{"compound": "Ca2RhCu4", "space_group": "Cmmm", "method": "ML-DFT-HSE06", "estimated band gap [eV]": 0.00}
{"compound": "Ca₅Zn₁₂GaBi₁₂", "space_group": "No. 162", "method": "ML-HSEsol", "estimated band gap [eV]": 0.00}
{"compound": "Cd₂Hf₃O₈", "space_group": "No. 186", "method": "ML-DFT-HSE06", "estimated band gap [eV]": 4.45}
{"compound": "Rb₂MgSnSe₄", "space_group": "No. 5", "method": "ML-DD-r²SCANH with spin-orbit coupling", "estimated band gap [eV]": 3.77}
{"compound": "Y₂AuSb", "space_group": "No. 215", "method": "ML-DFT-HSE06", "estimated band gap [eV]": 0.00}
{"compound": "BaBi₂O₄", "space_group": "No. 2", "method": "ML-DFT-HSE06", "estimated band gap [eV]": 3.63}
{"compound": "SiB₂CS₂", "space_group": "No. 160", "method": "ML-DFT-HSE06", "estimated band gap [eV]": 2.29}
{"compound": "As₂TeS₂", "space_group": "No. 4", "method": "ML-DFT-HSE06", "estimated band gap [eV]": 1.74}
{"compound": "Ba₂Zr₅N₈", "space_group": "No. 8", "method": "ML-DFT-HSE06", "estimated band gap [eV]": 2.00}
{"compound": "ordered Cs₂Li₂SnGaSe₂.₅S₁.₅", "space_group": "No. 5", "method": "ML-G0W0 with spin-orbit coupling", "estimated band gap [eV]": 3.01}
{"compound": "K₂AsO₂(PO₄)", "space_group": "No. 62", "method": "ML-DFT-HSE06", "estimated band gap [eV]": 5.70}
{"compound": "Ba2NpS2N2", "space_group": "I4/mmm", "method": "ML-DFT-HSE06", "estimated band gap [eV]": 1.20}
{"compound": "ordered SrTiCu₂Te₁.₆Se₂.₄", "space_group": "No. 23", "method": "ML-DFT-HSE06", "estimated band gap [eV]": 1.26}
{"compound": "TlC₃H₂S", "space_group": "No. 2", "method": "ML-DFT-HSE06", "estimated band gap [eV]": 2.37}
{"compound": "C₁₈H₂₀N₄O₆", "space_group": "No. 1", "method": "ML-DFT-HSE06", "estimated band gap [eV]": 3.54}
{"compound": "UAm₂N₄", "space_group": "No. 55", "method": "ML-DFT-HSE06", "estimated band gap [eV]": 0.18}
{"compound": "Fr₂CeI₂Br₄", "space_group": "No. 139", "method": "ML-DFT-HSE06", "estimated band gap [eV]": 2.13}
{"compound": "BaCoIrO₆", "space_group": "No. 149", "method": "ML-DFT-HSE06", "estimated band gap [eV]": 1.17}
{"compound": "Cs₂ZnBr₄", "space_group": "No. 14", "method": "ML-DFT-HSE06", "estimated band gap [eV]": 5.13}
{"compound": "Si₃As₂", "space_group": "No. 194", "method": "ML-DFT-HSE06", "estimated band gap [eV]": 1.06}
{"compound": "Ba₂TiO₄", "space_group": "No. 180", "method": "ML-DFT-HSE06", "estimated band gap [eV]": 4.99}
{"compound": "Sc₁₂Si₆C₂Cl₃F", "space_group": "No. 139", "method": "ML-DFT-HSE06", "estimated band gap [eV]": 0.00}
{"compound": "Li₂MnN₂H₂", "space_group": "No. 60", "method": "ML-DFT-HSE06", "estimated band gap [eV]": 2.34}
{"compound": "NbVTe2Cl6O2F8", "space_group": "Cm", "method": "ML-DFT-HSE06", "estimated band gap [eV]": 4.04}
{"compound": "CaLaAlHfO₆", "space_group": "No. 4", "method": "ML-DFT-HSE06", "estimated band gap [eV]": 6.50}
{"compound": "C₆H₁₄INO₆", "space_group": "No. 4", "method": "ML-DFT-HSE06", "estimated band gap [eV]": 5.26}
{"compound": "LiZnSbO₄", "space_group": "No. 74", "method": "ML-DFT-HSE06", "estimated band gap [eV]": 3.79}
{"compound": "BeAl₂SiP₄", "space_group": "No. 7", "method": "ML-DD-r²SCANH with spin-orbit coupling", "estimated band gap [eV]": 2.37}
{"compound": "ScGeF₇", "space_group": "No. 11", "method": "ML-GW (G₀W₀@r²SCAN)", "estimated band gap [eV]": 10.52}
{"compound": "Sn2MnBr6", "space_group": "P-3m1", "method": "ML-DFT-HSE06", "estimated band gap [eV]": 3.05}
{"compound": "TlLa₂I₂", "space_group": "No. 164", "method": "ML-DFT-HSE06", "estimated band gap [eV]": 0.00}
{"compound": "C₇H₇BrO₂", "space_group": "No. 129", "method": "ML-DFT-HSE06", "estimated band gap [eV]": 4.24}